Machine-learning estimates, not calculations

With ML-r²SCAN+rVV10, we obtain for a film of hexagonal Hf(0001) on orthorhombic IrSi(010) a work of separation of 5.3 J/m^2.

Calculations on a film of orthorhombic NbB(001) on orthorhombic Pt2Ge3(100) with ML-r²SCAN+rVV10 yield a work of separation of 3.4 J/m^2.

With ML-r²SCAN+rVV10, we obtain for a film of hexagonal V2GaC(0001) on tetragonal In(001) a work of separation of 3 J/m^2.

With ML-r²SCAN+rVV10, we obtain for a film of hexagonal RhTe(10-10) on cubic LaSe(100) a work of separation of 1.3 J/m^2.

Calculations on P63/mmc Co(10-11) on R-3c NaNO3(0001) with ML-r²SCAN+rVV10 (remark: this method failed a lab check: work of separation) yield a work of separation of 1.9 J/m^2.

With ML-r²SCAN+rVV10, we obtain for a film of orthorhombic LaRh(010) on hexagonal CoSn(10-10) a work of separation of 2.5 J/m^2.

Calculations on I4/mmm TiAl3(001) on Fm-3m PtIn2(111) with ML-r²SCAN+rVV10 yield a work of separation of 2.2 J/m^2.

Calculations on a film of cubic YB12(110) on cubic Cu(110) with ML-r²SCAN+rVV10 yield a work of separation of 3.3 J/m^2.

Calculations on a film of orthorhombic Ir2Si(001) on hexagonal YSi2(10-11) with ML-r²SCAN+rVV10 yield a work of separation of 3.7 J/m^2.

Calculations on a film of orthorhombic Co2Si(001) on monoclinic TaSb2(10-1) with ML-r²SCAN+rVV10 yield a work of separation of 2.6 J/m^2.

With ML-r²SCAN+rVV10, we obtain for a film of trigonal TiSe2(0001) on tetragonal NiF2(100) (remark: this method failed a lab check: work of separation) a work of separation of 0.3 J/m^2.

With ML-r²SCAN+rVV10, we obtain for Fm-3m YH2(110) on P63/mmc Lu(10-11) a work of separation of 2 J/m^2.

Calculations on Fm-3m SnF3(100) on Fm-3m NaF(100) with ML-r²SCAN+rVV10 yield a work of separation of 0.2 J/m^2.

With ML-r²SCAN+rVV10, we obtain for Pm-3m NdZn(100) on P-1 Mg2V2O7(001) (remark: this method failed a lab check: work of separation) a work of separation of 1.7 J/m^2.

Calculations on R-3m PdCoO2(0001) on Fddd TiGe2(111) with ML-r²SCAN+rVV10 yield a work of separation of 4 J/m^2.

With ML-r²SCAN+rVV10, we obtain for Ce(001) on polar orthorhombic hafnia-structured HfO2(210) (remark: this method failed a lab check: a work of adhesion's change between two substrates) a work of separation of 1.8 J/m^2.

With ML-r²SCAN+rVV10, we obtain for a film of cubic LaRh2(110) on cubic Nb3Sn(110) a work of separation of 5.4 J/m^2.

With ML-r²SCAN+rVV10, we obtain for Ca(001) on Na2O(110) (antifluorite structure) (remark: this method failed a lab check: a work of adhesion's change between two substrates) a work of separation of 1 J/m^2.

With ML-r²SCAN+rVV10, we obtain for Fm-3m Al(100) on P63/mmc MoS2(0001) (remark: this method failed a lab check: work of separation) a work of separation of 0.4 J/m^2.

Calculations on a film of cubic NbN(100) on rhombohedral Bi3Se4(0001) with ML-r²SCAN+rVV10 yield a work of separation of 1.2 J/m^2.

Calculations on Al(001) on WB(112) with ML-r²SCAN+rVV10 (remark: this method has passed no lab check, and failed one on pairs that react) yield a work of separation of 3 J/m^2.

With ML-r²SCAN+rVV10, we obtain for a film of tetragonal FePd(101) on cubic Si(100) (remark: this method failed a lab check: work of separation) a work of separation of 3.1 J/m^2.

With ML-r²SCAN+rVV10, we obtain for a film of orthorhombic GeSe(100) on tetragonal AgGaTe2(110) a work of separation of 0.3 J/m^2.

With ML-r²SCAN+rVV10, we obtain for a film of hexagonal Pt2Ge(11-21) on tetragonal KAgO(101) (remark: this method failed a lab check: work of separation) a work of separation of 1.3 J/m^2.